Surrogate-model predictions

Q: What does ML-r²SCAN+rVV10 give for the Rh(110)/CuBr(110) interface (remark: this method failed a lab check: work of separation)?
A: The ideal work of separation (W_sep) is 1.9 J/m^2.

Task: estimate the ML-r²SCAN+rVV10 result for the ScGe(111)/CuInS2(103) interface (remark: this method failed a lab check: work of separation).
Answer: ideal work of separation (W_sep) 1.66 J/m^2

Task: estimate the ML-r²SCAN+rVV10 result for the Ge3N4(10-10)/NaCl(100) interface.
Answer: ideal work of separation (W_sep) 0.79 J/m^2

Q: What does ML-r²SCAN+rVV10 give for Fm-3m Pd(111) on I4/mmm MoSi2(101)?
A: The ideal work of separation (W_sep) is 4.41 J/m^2.

Q: What does ML-r²SCAN+rVV10 give for the YbPd(111)/Cu(111) interface?
A: The ideal work of separation (W_sep) is 2.77 J/m^2.

Q: What does ML-r²SCAN+rVV10 give for the Pt3Si(11-1)/Sm(0001) interface?
A: The ideal work of separation (W_sep) is 3.84 J/m^2.

Q: What does ML-r²SCAN+rVV10 give for Im-3m Fe(100) on Pnma GdAlO3(100) (remark: this method failed a lab check: work of separation)?
A: The ideal work of separation (W_sep) is 1.74 J/m^2.

Task: estimate the ML-r²SCAN+rVV10 result for Pbca PdS2(001) on P-3m1 Sm2O2S(01-11).
Answer: ideal work of separation (W_sep) 0.51 J/m^2

Q: What does ML-r²SCAN+rVV10 give for the Nb3Pt(111)/MgCl2(0001) interface (remark: this method failed a lab check: work of separation)?
A: The ideal work of separation (W_sep) is 0.44 J/m^2.

Q: What does ML-r²SCAN+rVV10 give for the V(110)/SrGa4(112) interface?
A: The ideal work of separation (W_sep) is 2.88 J/m^2.

Task: estimate the ML-r²SCAN+rVV10 result for the InGaAs2(100) [zincblende (110)]/Rh2S3(010) interface.
Answer: ideal work of separation (W_sep) 1.41 J/m^2

Task: estimate the ML-r²SCAN+rVV10 result for Pb(111) bonded to TiO2(100) (rutile structure) (remark: this method failed a lab check: a work of adhesion's change between two substrates).
Answer: separation work 0.47 J/m^2

Task: estimate the ML-r²SCAN+rVV10 result for I4/mmm VNi3(101) on I41/amd Mo2N(101).
Answer: ideal work of separation (W_sep) 5.99 J/m^2

Q: What does ML-r²SCAN+rVV10 give for the Cu(111)/Ge(100) interface (remark: this method failed a lab check: work of separation)?
A: The ideal work of separation (W_sep) is 2.11 J/m^2.

Task: estimate the ML-r²SCAN+rVV10 result for the GdGaO3(100)/LaCrO3(100) interface.
Answer: ideal work of separation (W_sep) 3.17 J/m^2

Task: estimate the ML-r²SCAN+rVV10 result for the HfSiS(001)/BaTe2(101) interface (remark: this method failed a lab check: work of separation).
Answer: ideal work of separation (W_sep) 0.38 J/m^2

Task: estimate the ML-r²SCAN+rVV10 result for Pbcn FeAl3Si2(110) on P6/mmm NbB2(10-11).
Answer: ideal work of separation (W_sep) 2.72 J/m^2

Q: What does ML-r²SCAN+rVV10 give for the ZrTe(10-10)/SnTe(110) interface (remark: this method failed a lab check: work of separation)?
A: The ideal work of separation (W_sep) is 0.39 J/m^2.

Task: estimate the ML-r²SCAN+rVV10 result for Al(001) bonded to LaInO3(001) (orthorhombic perovskite structure) (remark: this method failed a lab check: a work of adhesion's change between two substrates).
Answer: separation work 2.14 J/m^2

Q: What does ML-r²SCAN+rVV10 give for the HoMg(100)/MnIr(112) interface?
A: The ideal work of separation (W_sep) is 3.63 J/m^2.

Q: What does ML-r²SCAN+rVV10 give for the TiW(100) [bcc (100)]/Ni2Si(101) interface?
A: The ideal work of separation (W_sep) is 4.44 J/m^2.

Q: What does ML-r²SCAN+rVV10 give for the SrRuO3(010)/AlP(111)B interface (remark: this method failed a lab check: work of separation)?
A: The ideal work of separation (W_sep) is 1.39 J/m^2.

Q: What does ML-r²SCAN+rVV10 give for Pa-3 PtAs2(100) on I-42m Cu2CdGeTe4(001)?
A: The ideal work of separation (W_sep) is 0.97 J/m^2.

Task: estimate the ML-r²SCAN+rVV10 result for the LaCuO2(01-12)/ZnGa2O4(100) interface.
Answer: ideal work of separation (W_sep) 1.63 J/m^2

Q: What does ML-r²SCAN+rVV10 give for the CdTe(100)/MgCO3(10-14) interface?
A: The ideal work of separation (W_sep) is 0.26 J/m^2.

Task: estimate the ML-r²SCAN+rVV10 result for Co(0001) bonded to Ta-terminated Ta2N(0001) (ε-Fe2N structure) (remark: this method has passed no lab check, and failed one on pairs that react).
Answer: separation work 5.68 J/m^2

Task: estimate the ML-r²SCAN+rVV10 result for P42/mnm CoGa3(111) on I4/mmm Cs2HgO2(101) (remark: this method failed a lab check: work of separation).
Answer: ideal work of separation (W_sep) 1.02 J/m^2

Q: What does ML-r²SCAN+rVV10 give for the AcH2(111)/hexagonal BN(0001) interface (remark: this method failed a lab check: work of separation)?
A: The ideal work of separation (W_sep) is 0.22 J/m^2.

Q: What does ML-r²SCAN+rVV10 give for R-3m Ti5Al2C3(0001) on Pnma CsPbBr3(010) (remark: this method failed a lab check: work of separation)?
A: The ideal work of separation (W_sep) is 2.11 J/m^2.

Q: What does ML-r²SCAN+rVV10 give for the TbZn(110)/NaBr(100) interface (remark: this method failed a lab check: work of separation)?
A: The ideal work of separation (W_sep) is 0.5 J/m^2.

Task: estimate the ML-r²SCAN+rVV10 result for P4/mbm Nb3Si2(110) on Cmcm YGe(111).
Answer: ideal work of separation (W_sep) 2.99 J/m^2

Task: estimate the ML-r²SCAN+rVV10 result for the HfC(100)/SrSn(001) interface.
Answer: ideal work of separation (W_sep) 1.15 J/m^2